Machine-learning estimates, not calculations

At the ML-predicted r2SCAN+rVV10 level, the TiSi2(010) (Cmcm)/Ir3Si(101) (I4/mcm) interface shows a work of separation of 4.92 J/m².